At the ML-r²SCAN level, trigonal CdMnPo2 (#164) shows an abs((N_↑ − N_↓)/(N_↑ + N_↓)) at E_F of 0.0 %.

According to ML-DFT-LDA, BaLa4NiS4 (Cmcm) has an abs((N_↑ − N_↓)/(N_↑ + N_↓)) at E_F of 6.5 %.